Properties predicted by machine learning (not calculations):

With ML-r2SCAN+rVV10, we obtain for Sr₂ZnN₂ (001) [I4/mmm]/LaRu₂ (100) [Fd3̄m] (remark: this method failed a lab check) a work of separation of 2.04 J/m².

Calculations on Pm-3m MgPd(111) on P63/mmc AuSn(10-10) with ML-r2SCAN+rVV10 (remark: this method failed a lab check) yield a work of separation of 2.23 J/m².